Surrogate-model predictions

ML-predicted r2SCAN+rVV10 predicts that Pnma PbCl2(101) on P21/c As2Se3(010) has a work of separation of 0.36 J/m².